Estimated by a model fitted to DFT

Compound & Theory & Remark & Work of separation [J/m²] \\
\hline
tetragonal Ni$_2$B(110)/fcc Cu(110) stack & ML-r²SCAN+rVV10 & - & 4.08 \\
cubic HfRu(100)/tetragonal SnO$_2$(100) stack & ML-r²SCAN+rVV10 & this method failed a lab check: work of separation & 4.98 \\
Pm-3m PrB6(111) on C2/m Ni3Sn4(100) & ML-r²SCAN+rVV10 & - & 2.13 \\
orthorhombic CoGe$_2$(110)/cubic PdCu$_3$(100) stack & ML-r²SCAN+rVV10 & - & 3 \\
cubic LaPt$_2$(110)/tetragonal TaMoN(001) stack & ML-r²SCAN+rVV10 & - & 1.99 \\
orthorhombic PtGe(101)/trigonal Ta$_2$C(01-11) stack & ML-r²SCAN+rVV10 & - & 3.09 \\
cubic FeRh(110)/hexagonal SrAgP(10-10) stack & ML-r²SCAN+rVV10 & this method failed a lab check: work of separation & 1.66 \\
trigonal CaMg$_2$Bi$_2$(0001)/cubic CuI(111)A stack & ML-r²SCAN+rVV10 & - & 0.5 \\
P-6m2 MoC(11-20) on C2/c Cu6Sn5(001) & ML-r²SCAN+rVV10 & - & 2.77 \\
Fm-3m PaN(111) on P6/mmm ScB2(10-11) & ML-r²SCAN+rVV10 & - & 2.96 \\
face-centered cubic Au(111)/tetragonal Ni$_3$P(101) stack & ML-r²SCAN+rVV10 & - & 2.42 \\
tetragonal Nb$_3$Si$_2$(110)/orthorhombic Bi$_2$S$_3$(100) stack & ML-r²SCAN+rVV10 & this method failed a lab check: work of separation & 2.41 \\
hexagonal Hf(10-11)/orthorhombic PrScO$_3$(100) stack & ML-r²SCAN+rVV10 & this method failed a lab check: work of separation & 2.4 \\
Pm-3m TlBr(110) on Fm-3m LuN(100) & ML-r²SCAN+rVV10 & - & 0.65 \\
tetragonal TiAl$_3$(001)/CsCl-type TbMg(100) stack & ML-r²SCAN+rVV10 & - & 2.95 \\
tetragonal V$_8$N(100)/δ-TaNi$_3$(010) stack & ML-r²SCAN+rVV10 & - & 5.39 \\
fcc Cu(110)/tetragonal AgInSe$_2$(101) stack & ML-r²SCAN+rVV10 & this method failed a lab check: work of separation & 1.62 \\
Pt(001) on Ta2C(0001) (anti-CdI2 structure) & ML-r²SCAN+rVV10 & this method has passed no lab check, and failed one on pairs that react & 6.9 \\
Fm-3m Ni(111) on I4/mcm Ba3TiS5(001) & ML-r²SCAN+rVV10 & this method failed a lab check: work of separation & 1.25 \\
tetragonal MoO$_2$(100)/monoclinic Sc$_2$Si$_2$O$_7$(110) stack & ML-r²SCAN+rVV10 & this method failed a lab check: work of separation & 0.52 \\
orthorhombic Zr$_3$AlN(021)/monoclinic Ta$_2$Te$_3$(20-1) stack & ML-r²SCAN+rVV10 & - & 1.72 \\
I4/mmm MoSi2(110) on Fm-3m ZrC(100) & ML-r²SCAN+rVV10 & - & 2.58 \\
cubic Nb$_3$Ge(100)/face-centered cubic Th(110) stack & ML-r²SCAN+rVV10 & - & 3.34 \\
tetragonal Mo$_2$N(101)/hexagonal TaB$_2$(10-12) stack & ML-r²SCAN+rVV10 & - & 4.71 \\